Q: What does ML-DFT (r2SCAN) give for Ir2CuZn [I4/mcm]?
A: The plasma energy in r2SCAN is 5.23 eV.

Q: What does ML-r²SCAN and r²SCAN+rVV10 give for LaY3Tl2SiTe4S6 [#11]?
A: The static dielectric constant is 17.5.

Q: What does ML-r²SCAN with hybrid band edges give for a-Sm2O3 on Ge (remark: a learned potential made the glass; this method failed a lab check; 4f levels left out)?
A: The electron barrier is 2.30 eV.

Q: What does ML-DFT (r2SCAN) give for the ZrC/H-terminated diamond(110) metal-semiconductor junction?
A: The interface energy is 0.97 J/m².

Q: What does ML-r²SCAN+rVV10 give for the VN(100)/1L WS2 junction?
A: The unrelaxed work of separation is 0.57 J/m².

Q: What does ML-DFT (r2SCAN) give for the (111) surface of LaPt2B2 [Fddd]?
A: The work function is 2.99 eV.

Q: What does ML-r²SCAN+U give for MgFeGaO4 [#74] (remark: without LO-TO splitting)?
A: The highest zone-center phonon is 693 cm-1.

Task: estimate the ML-r²SCAN+rVV10 with HSE06 band edges result for Pnma Sb2S3(100) on I-4 ZnIn2Se4(100).
Answer: valence offset (film less substrate) 0.49 eV